Estimated by a model fitted to DFT

{"formula": "Fm-3m Cu(111) on P63/mmc NiSb(0001)", "xc": "ML-estimated r2SCAN+rVV10", "work of separation W_sep [J m-2]": 3.02}
{"formula": "R-3m SmSI(0001) covered by I4/mmm OsAl2(001)", "xc": "ML-estimated r2SCAN+rVV10", "work of separation W_sep [J m-2]": 0.42}